Approximate values: calculated results with some random noise added.

Question: For a gallium–hydrogen defect pair (Ga_{Al}–H_{i}) in theta-Al2O3, what is the metastable transition level above valence band (+1/0) in approximate DFT (r2SCAN)? Answer: 4.63 eV.
What does approximate hybrid DFT (HSE06) give for the metastable transition level above valence band (+7/+6) of S on O's site next to interstitial Li in monoclinic HfO2 (P21/c) (remark: S_O–Li_i(+7) may not be converged; the host may rearrange around S_O–Li_i(+7); a level of S_O–Li_i may be missing)? 0.93 eV.
For an aluminum–germanium defect pair (Al_{La}–Ge_{La}) in A-type La2O3, we find the approximate DFT (r2SCAN) metastable transition level above valence band (+1/0) to be about 2.6 eV.
Density functional theory with approximate DFT (r2SCAN) puts the metastable transition level above valence band (+1/0) for interstitial H in MgO (Fm-3m) at 4.81 eV.
Going by approximate DFT (r2SCAN), the metastable transition level above valence band (0/-1) for a magnesium–vacancy defect pair (Mg_{Si}–Vac_{N}) in beta-Si3N4 (P6_3/m) should be about 0.3 eV.
According to approximate hybrid DFT (HSE06), the metastable transition level above valence band (0/-1) for a fluorine–vacancy defect pair (F_{O}–Vac_{O}) in zircon-type ZrSiO4 equals about 5.40 eV.
Note that the approximate DFT (r2SCAN) metastable transition level above valence band (0/-1) for a germanium–oxygen defect pair (Ge_{La}–O_{i}) in A-La2O3 is about -0.2 eV.
